ML estimates for possibly hypothetical materials.

ML-r2SCAN run on Mg19SbCN9S2 in P2_1/c, monoclinic, neutral N-site vacancy (VN), N-rich finished: E_f = 3.4 eV
ML-r2SCAN+U run on Li2FeInO4 in Imma, orthorhombic finished: G = 69 GPa
ML-r2SCAN+rVV10 run on amorphous Hf65Zn35 oxide (remark: a learned potential made the glass) finished: Young's modulus of elasticity = 131 GPa
an ML model of a dielectric-dependent hybrid + SOC run on PbTiO3/LaAlO3 heterostructure on PbZr0.5Ge0.5O3(001) (remark: this method failed a lab check) finished: ΔEv (PbTiO3 relative to LaAlO3) = 1.0 eV
ML-HSE06 run on Mn2MoGe in I4/mmm finished: estimated band-gap energy = 0.0 eV
ML-r2SCAN+rVV10 run on CsCdPbBr5 in P1, (01-2) surface finished: surface formation energy = 0.2 J/m²
ML-r2SCAN run on Ag3Cd2Cl7 in Cm, monoclinic finished: ε∞ (r2SCAN) = 3.6
ML-r2SCAN+rVV10 run on NaLi2AgS2 in Ibam, orthorhombic finished: estimated band-gap energy = 2.6 eV